Neural-network predictions for real and hypothetical materials:

1. tetragonal BaCuGe2Rh (I-4m2): ML-DFT (r2SCAN) spectral reflectance R(λ) at 550 nm 40.1 %
2. Ag4CoPtSn2 (P-4m2): ML-DFT (r2SCAN) spectral reflectance R(λ) at 550 nm 57.7 %
3. Ba2RhIrSb2 (Pmmm): ML-DFT (r2SCAN) spectral reflectance R(λ) at 550 nm 42.6 %
4. rhombohedral Ag2AlRhSc4 (R-3m): ML-DFT (r2SCAN) spectral reflectance R(λ) at 550 nm 44.5 %
5. La4PtZn8 (Pmm2): ML-DFT (r2SCAN) spectral reflectance R(λ) at 550 nm 60.9 %
6. tetragonal In4MgSc6Zn (P4/mmm): ML-DFT (r2SCAN) spectral reflectance R(λ) at 550 nm 52.8 %
7. cubic Be3Co4Ti (Im-3m): ML-DFT (r2SCAN) spectral reflectance R(λ) at 550 nm 53.6 %
8. triclinic InMo6S4Se4 (P1): ML-DFT (r2SCAN) spectral reflectance R(λ) at 550 nm 42.1 %
9. cubic CuHfIrTi (F-43m): ML-DFT (r2SCAN) spectral reflectance R(λ) at 550 nm 40.2 %
10. Ba2NiN (P6/mmm): ML-DFT (r2SCAN) spectral reflectance R(λ) at 550 nm 37.1 %
11. tetragonal Au8Cu (I4/mmm): ML-DFT (r2SCAN) spectral reflectance R(λ) at 550 nm 61.3 %
12. tetragonal B2C2Ni2Ru4Sm (I4/mmm): ML-DFT (r2SCAN) spectral reflectance R(λ) at 550 nm 55.8 %